At the ML-DFT (r2SCAN) level, Ni3CuAl4 [R3] shows an energy of the lowest-lying plasmon of 18.4 eV.
According to ML-DFT (r2SCAN), La3Pt2Mo3 [P-62m] has an energy of the lowest-lying plasmon of 11.2 eV.